* HgZn3Te4 [Pm]: ML-r²SCAN+rVV10 hole mass 0.5 m₀